I4/mmm HfH2(101) on Pnma GeSe(001); ML-r2SCAN+rVV10 (remark: this method failed a lab check); ideal work of separation (W_sep): 1.16 J m-2
BiGaO3(001) deposited on NiF2(100); ML-r2SCAN+rVV10 (remark: this method failed a lab check); ideal work of separation (W_sep): 1.24 J m-2
TiSi2(010) [Cmcm] deposited on cubic C(111), fit 2; ML-r2SCAN+rVV10 (remark: this method failed a lab check); ideal work of separation (W_sep): 5.54 J m-2
Pnma MoO3(100) on P63/mmc K3Bi(10-10); ML-r2SCAN+rVV10 (remark: this method failed a lab check); ideal work of separation (W_sep): 1.01 J m-2
Fm-3m Cs2PbCl6(111) on Fm-3m Xe(111); ML-r2SCAN+rVV10 (remark: this method failed a lab check); ideal work of separation (W_sep): 0.16 J m-2
ScSe(100) deposited on MgSe(100), fit 2; ML-r2SCAN+rVV10 (remark: this method failed a lab check); ideal work of separation (W_sep): 0.55 J m-2
Si(110) deposited on SmSI(0001); ML-r2SCAN+rVV10 (remark: this method failed a lab check); ideal work of separation (W_sep): 0.19 J m-2
BaHI(001) deposited on monoclinic BiVO4(110); ML-r2SCAN+rVV10 (remark: this method failed a lab check); ideal work of separation (W_sep): 0.27 J m-2
Fm-3m Pd(111) on P213 CoSi(100); ML-r2SCAN+rVV10 (remark: this method failed a lab check); ideal work of separation (W_sep): 3.92 J m-2
BaF2(111) deposited on GdNbO4(110); ML-r2SCAN+rVV10 (remark: this method failed a lab check); ideal work of separation (W_sep): 0.87 J m-2
Na(100) deposited on Ni3Ge(100); ML-r2SCAN+rVV10 (remark: this method failed a lab check); ideal work of separation (W_sep): 1.62 J m-2
P-3m1 CaI2(0001) on R-3m KLaO2(10-14), fit 2; ML-r2SCAN+rVV10 (remark: this method failed a lab check); ideal work of separation (W_sep): 0.21 J m-2